Machine-learning estimates, not calculations

Within ML-predicted HSE06, Nb(Ge) diffusing via V(Ge) [-1] in Ge (Fd-3m) (diamond-cubic) is found to have a migration barrier of 1.68 eV.
Within estimated r2SCAN, P in interstitial configuration carrying total charge +3 in La2O3 (hexagonal) is found to have a migration barrier of 1.92 eV.
Within ML-HSE06, Ru in interstitial configuration [0] in LiTaO3 (rhombohedral) is found to have an energy barrier for diffusion (excluding formation) of 1.43 eV.
Migration of interstitial fluorine in ZnS (F-43m) (zinc-blende, charge -1) was studied in estimated r2SCAN, where its long-range migration barrier equals 1.13 eV.
N migration by the interstitial mechanism in SiC (P63mc) (4H, charge +3) was studied in ML-estimated HSE06, where its migration barrier equals 1.74 eV.
Within surrogate HSE06, interstitial N atoms, q = +1 in CdTe (zinc-blende) is found to have a migration barrier of 0.97 eV.
Within surrogate HSE06, Cl_O–V_O pair in charge state +3 in Sc2O3 (bixbyite) is found to have a migration enthalpy of 1.81 eV.
Within ML-predicted r2SCAN, As(Ni) diffusing via V(Ni) in NiSi2 (Fm-3m) (fluorite-type) is found to have a migration barrier of 3.01 eV.
Within surrogate r2SCAN, the +1 state of interstitial Ru in ZnO (wurtzite) is found to have a hopping barrier for long-range diffusion of 1 eV.
The interstitial S atom carrying total charge +2 in θ-Al2O3 was studied in ML-r2SCAN, where its diffusion barrier equals 0.71 eV.
Sc_int, q = +3 in SnO2 (P42/mnm) (rutile) was studied in ML-estimated HSE06, where its migration enthalpy equals 0.5 eV.
Within estimated r2SCAN, Pd atom at an interstitial site [+2] in C (diamond-cubic) is found to have a kinetic barrier to long-range diffusion of 3.22 eV.
The Co interstitial [0] in ZnTe (F-43m) (zinc-blende) was studied in estimated HSE06, where its diffusion barrier equals 0.29 eV.
Within surrogate r2SCAN, Br substituting As and migrating via a As vacancy [-2] in AlAs (F-43m) (zinc-blende) is found to have an energy barrier for diffusion (excluding formation) of 2.78 eV.
Within ML-HSE06, Ta migration by the vacancy mechanism in Si (Fd-3m) (diamond-cubic, on Si's site, paired with a vacancy of Si, charge -2) is found to have a rate-limiting migration barrier of 2.11 eV.
Mn(i) with charge +3 in Cu2O (Pn-3m) (cuprite) was studied in surrogate HSE06, where its migration barrier equals 0.67 eV.
Cu migration by the interstitial mechanism in SiO2 (P3221) (α-quartz, charge 0) was studied in ML-estimated r2SCAN, where its kinetic barrier to long-range diffusion equals 0.14 eV.
Within estimated r2SCAN, manganese migration by the interstitial mechanism in Y2O3 (Ia-3) (bixbyite, charge +4) is found to have a migration energy of 1.84 eV.
Within ML-estimated r2SCAN, Au_i(+1) in HfZrO4 (Pc) (ordered ferroelectric) is found to have an activation energy for migration of 1.32 eV.
The Se_Mo-V_Mo pair in Mo (Im-3m) (bcc) was studied in ML-predicted r2SCAN, where its diffusion barrier equals 1.61 eV.
Nb atom at an interstitial site carrying total charge +3 in In0.5Ga0.5As, with In and Ga in alternate (001) planes (the real alloy is mostly random) was studied in estimated r2SCAN, where its migration barrier equals 1.22 eV.
Within ML-estimated HSE06, interstitial Ba carrying total charge +2 in bulk hexagonal BN is found to have a migration enthalpy of 0.76 eV.
The +2 state of Mo atom at an interstitial site in bulk 2H-WS2 was studied in surrogate r2SCAN, where its long-range migration barrier equals 1.22 eV.
Within ML-estimated r2SCAN, interstitial B atoms carrying total charge 0 in SiGe, ordered as zinc blende (the real alloy is random) is found to have a long-range migration barrier of 0.74 eV.
Al-site K with an adjacent Al vacancy in Al (fcc) was studied in ML-predicted r2SCAN, where its kinetic barrier to long-range diffusion equals 1.44 eV.
Within estimated HSE06, I_i with charge +1 in WSe2 (bulk 2H) is found to have an activation energy for migration of 1.12 eV.
Vacancy-mediated vanadium diffusion on the Rh sublattice in Rh was studied in ML-predicted r2SCAN, where its migration barrier equals 1.67 eV.
Ni migration by the interstitial mechanism in Ga2O3 (C2/m) (β-phase, charge +3) was studied in ML-HSE06, where its diffusion barrier equals 0.57 eV.
Vanadium migration by the interstitial mechanism in BAs (F-43m) (zinc-blende, charge +2) was studied in surrogate hybrid DFT (HSE06), where its migration barrier equals 2.85 eV.
The -1 state of the Sb_Mg–V_Mg complex in rock-salt MgO was studied in ML-estimated HSE06, where its diffusion barrier equals 2.76 eV.
Within surrogate r2SCAN, Sr migration by the interstitial mechanism in ZrO2 (P42/nmc) (tetragonal, charge +2) is found to have a diffusion barrier of 1.72 eV.
Within surrogate r2SCAN, In atom at an interstitial site carrying total charge +1 in GeO2 (P42/mnm) (rutile) is found to have an energy barrier for diffusion (excluding formation) of 0.71 eV.